triclinic C7H20ClO2PSi2 in P-1 was studied in ML-hybrid DFT (HSE06), where its predicted bandgap equals 6.53 eV.